1. Zn₀.₂₅Cd₀.₇₅Se/In₀.₉₃₇₅Ga₀.₀₆₂₅P interface (substrate: Zn₀.₂₅Cd₀.₇₅Se(001)): ML-HSE06 with spin–orbit coupling (remark: this method failed a lab check) hole barrier from the first layer into the second -0.42 eV
2. Zn₀.₄₃₇₅Cd₀.₅₆₂₅Se/Al₀.₈₁₂₅Ga₀.₁₈₇₅P interface (substrate: InAs(001)): ML-HSE06 with spin–orbit coupling (remark: this method failed a lab check) hole barrier from the first layer into the second -0.44 eV